monoclinic Fe₇Si (C2); ML-r²SCAN; estimated band gap: 0.00 eV
K2UGeSe4 (P2/m); ML-r2SCAN+rVV10; hole mass: 1.55 m_e
orthorhombic TlAgZn₂As₂S₆(011) slab (I222); ML-r²SCAN; ionization potential: 5.60 eV
Ca3Mg6Ge2Si3 (P63/m), Mg vacancy; ML-DD-RSH-CAM (remark: further charges may be stable); transition level above valence band (0/-1): 0.00 eV
FePt deposited on c-BN(110); ML-r²SCAN; interface energy: 4.40 J/m²
hexagonal Ta₈Fe₇B₆ (P6̄); ML-r²SCAN; energy of formation: -0.44 eV per atom
a-SiO₂/a-HfO₂ interface with B–Tl oxide interlayer (cation ratio 75:25); ML-r²SCAN (remark: a learned potential made the glass; this method failed a lab check; the HfO2 is largely crystalline); threshold shift: -0.649 V
bilayer TaClI2; ML-r2SCAN+rVV10 (remark: this method failed a lab check); work of separation: 0.221 J/m²
monoclinic Ba₆Sc₃Au (P2₁/m), neutral Ba vacancy (V_Ba), Ba-rich; ML-r²SCAN; defect formation energy: 0.92 eV
orthorhombic Sr₂Bi₂O₇ (Imma), Sr vacancy hopping, ion charge: 2, path: the easiest; ML-HSE06 on a learned potential's paths; migration barrier: 1.66 eV
tetragonal Y₂MgCoC (P4/mmm); ML-r²SCAN; bulk modulus: 85 GPa
orthorhombic As₂PtO₄ (Imma), T/K = 300; ML-r²SCAN; isotopically pure lattice thermal conductivity: 4.0 W/(m K)
monolayer SnS2 on HfSiS; ML-r2SCAN+rVV10 with HSE06 band edges (remark: this method failed a lab check); electron barrier: 0.25 eV
trigonal Sr₁₀AgO₂(PO₄)₆ (P3̄); ML-r²SCAN; shear modulus: 35.8 GPa
rhombohedral Na₈IrO₆ (R3̄); ML-r²SCAN; energy of formation: -1.35 eV per atom
Pd(111)/Li₃PO₄(110) (lithiophosphate structure) interface; ML-r2SCAN+rVV10 (remark: this method failed a lab check); work of separation: 0.66 J/m²